Machine-learning estimates, not calculations

1. Pm$\bar{3}$m BaNbO$_3$(110) grown on P2$_1$/m Ta$_2$Se$_3$(10$\bar{1}$): estimated r²SCAN+rVV10 work of separation 0.95 J/m^2
2. Cmcm TiSi2(010) on P-4m2 AlInP2(001) [zincblende (100)]: estimated r²SCAN+rVV10 (remark: this method failed a lab check: work of separation) work of separation 1.85 J/m^2
3. P4/mbm Ta3B2(110) on I4/mcm Ba3TiS5(001): estimated r²SCAN+rVV10 (remark: this method failed a lab check: work of separation) work of separation 1.45 J/m^2
4. Cmc2$_1$ BaZnF$_4$(010) grown on I$\bar{4}$2d CuAlTe$_2$(110): estimated r²SCAN+rVV10 work of separation 0.65 J/m^2
5. P6$_3$/mmc Hf(10$\bar{1}$0) grown on Pnma SnSe(100): estimated r²SCAN+rVV10 (remark: this method failed a lab check: work of separation) work of separation 2.29 J/m^2
6. I4/mmm Ba$_4$Sb$_2$O(101) grown on I$\bar{4}$2d CuInS$_2$(103): estimated r²SCAN+rVV10 work of separation 1.51 J/m^2
7. P6/mmm LaCu$_2$(10$\bar{1}$1) grown on Pm$\bar{3}$m LaMg(100): estimated r²SCAN+rVV10 work of separation 1.83 J/m^2
8. P21/c Pd7Se2(001) on Pnma GeSe(001): estimated r²SCAN+rVV10 (remark: this method failed a lab check: work of separation) work of separation 1.4 J/m^2
9. P6/mmm TaB$_2$(10$\bar{1}$1) grown on Fm$\bar{3}$m VH$_2$(111): estimated r²SCAN+rVV10 work of separation 2.58 J/m^2
10. Im$\bar{3}$m Ta(100) grown on I4/mcm W$_5$Si$_3$(100): estimated r²SCAN+rVV10 work of separation 3.58 J/m^2
11. Pm-3m TiIr3(100) on Fm-3m Al(111): estimated r²SCAN+rVV10 work of separation 5.64 J/m^2
12. P6$_3$/mmc Tm(0001) grown on Pm$\bar{3}$n W(111): estimated r²SCAN+rVV10 work of separation 4.2 J/m^2
13. P6$_3$/mmc Ti$_2$AlN(0001) grown on Pm$\bar{3}$m YPd$_3$(111): estimated r²SCAN+rVV10 work of separation 4.48 J/m^2
14. Pnma MoGe$_2$(100) grown on Pm$\bar{3}$m Ca$_3$PN(100): estimated r²SCAN+rVV10 (remark: this method failed a lab check: work of separation) work of separation 1.87 J/m^2
15. I4/m Ti$_4$O$_5$(100) grown on Fm$\bar{3}$m ThP(100): estimated r²SCAN+rVV10 work of separation 1.68 J/m^2
16. Pnnm FeP$_2$(001) grown on Pca2$_1$ ZrO$_2$(210): estimated r²SCAN+rVV10 work of separation 1.64 J/m^2
17. I-42m V3S(100) on F-43m BP(110): estimated r²SCAN+rVV10 (remark: this method failed a lab check: work of separation) work of separation 3.09 J/m^2
18. Pm-3m TiRe(110) on P63/mmc NiSb(10-11): estimated r²SCAN+rVV10 work of separation 3.61 J/m^2
19. P4$_2$/mnm IrO$_2$(110) grown on Fm$\bar{3}$m ThSe(100): estimated r²SCAN+rVV10 work of separation 4.46 J/m^2
20. Pm$\bar{3}$m TiRe(110) grown on Im$\bar{3}$m K(111): estimated r²SCAN+rVV10 work of separation 1.18 J/m^2
21. Fm$\bar{3}$m NiSi$_2$(111) grown on P6$_3$/m PrBr$_3$(10$\bar{1}$0): estimated r²SCAN+rVV10 (remark: this method failed a lab check: work of separation) work of separation 0.25 J/m^2
22. P63/mmc Sr(10-10) on P63/mcm Y5Ge3(0001): estimated r²SCAN+rVV10 work of separation 1.38 J/m^2
23. I-4 ZnIn2Se4(001) on F-43m AlP(110): estimated r²SCAN+rVV10 work of separation 0.85 J/m^2
24. P4/mbm V$_3$B$_2$(201) grown on Pnma SrSnO$_3$(001): estimated r²SCAN+rVV10 (remark: this method failed a lab check: work of separation) work of separation 3.56 J/m^2